Surrogate-model predictions

Q: What does surrogate HSE give for a defect pair of an I dopant on an O site and Li at an interstitial site (I_{O}–Li_{i}) in monoclinic HfO2 (P21/c, #14)?
A: The binding energy (positive if they attract) (I_O(+3) + Li_i(+1) → I_O–Li_i(+4)) is -0.26 eV.

Task: estimate the ML-HSE result for a defect pair of a substitutional Al impurity and a substitutional W impurity (Al_{C}–W_{C}) in C (Fd-3m, #227) (remark: shallow levels aren't counted).
Answer: transition level above valence band (+1/0) 3.88 eV

Task: estimate the estimated r²SCAN result for Ta interstitial migration in bulk 2H-WSe2 (q=+2).
Answer: migration barrier 1.82 eV

Task: estimate the ML-estimated HSE result for a defect pair of a Ti dopant on a Ga site and Na at an interstitial site (Ti_{Ga}–Na_{i}) in InGaZnO4 (P2/m, #10) (alloy with ordered site occupancy).
Answer: binding energy (positive if they attract) (Ti_Ga(+1) + Na_i(+1) → Ti_Ga–Na_i(+2)) -0.28 eV

Task: estimate the ML-HSE result for a defect pair of a substitutional Ga impurity and a substitutional Sb impurity (Ga_{Ge}–Sb_{Ge}) in diamond-cubic Ge (Fd-3m, #227).
Answer: binding energy (positive if they attract) (Ga_Ge(-1) + Sb_Ge(+1) → Ga_Ge–Sb_Ge(0)) 0.44 eV

Q: What does ML-predicted HSE give for a defect pair of Cr at an interstitial site and K at an interstitial site (Cr_{i}–K_{i}) in β-Ga2O3 (C2/m, #12) (remark: shallow levels aren't counted)?
A: The transition level above valence band (+4/+3) is 1.04 eV.

Q: What does ML-HSE give for a defect pair of an As dopant on a Si site and a Bi dopant on a Si site (As_{Si}–Bi_{Si}) in zinc-blende SiGe (F-43m, #216) (alloy with ordered site occupancy) (remark: shallow levels aren't counted)?
A: The transition level above valence band (+2/0) is 0.75 eV.

Q: What does estimated HSE give for a defect pair of a Se dopant on a C site and a Zn dopant on a Si site (Se_{C}–Zn_{Si}) in 4H-SiC?
A: The binding energy (positive if they attract) (Fermi level at the valence band's top) is 1.37 eV.